ML estimates

Fe11Zr5 (space group R-3m, rhombohedral)
functional: ML-DFT (r2SCAN)
incompressibility: 139 GPa